Estimates, from a fitted model

Summary
Ta2TiSn2
ML-estimated resistivity ρ: 557 μΩ·cm
Room-temperature ML-estimated resistivity of RuBi2: 170 μΩ-cm